To the reader: each result here is what a machine-learned model estimates the named functional would give, not a calculation or measurement. Some random noise has been added.

The estimated r2SCAN+rVV10 result for the work of separation (relaxed, with the impurity staying on whichever surface gives the lower energy) of Si-ended V3Si(111) (A15 structure) covered first with 3.5e14 Cl atoms per square centimetre and then with Ag(111) (remark: this method has passed no lab check, and failed one on pairs that react) is 0.6 J/m².
The neutral-state binding energy that estimated HSE06 assigns to a defect pair in monoclinic HfO2 with the Hf monovacancy next to a single Sn atom replacing Hf is -0.4 eV.
Estimated segregation energy (minimum dopant energy over interface sites minus its energy within the semiconductor) for a single Sn atom replacing Si at the interface of SiGe(001) with an overlayer of Ru2Si (remark: an idealized interface) (estimated r2SCAN): 0.26 eV.
Estimated r2SCAN dopant segregation energy (positive if the dopant prefers the semiconductor interior to every interface site) for the Sn_Si substitutional defect at the buried interface of HfZn2-covered Si(110) (remark: an idealized interface): -0.7 eV.
Question: For the Hf interstitial added to a single Mg3V defect in Si (remark: all defects neutral), what is the incremental interstitial binding energy in estimated HSE06? Answer: 1.4 eV.
Estimated defect-defect binding energy for the C adatom and the Bi_S substitutional defect side by side in monolayer MoS2 (remark: all defects neutral) (estimated HSE06): -0.21 eV.
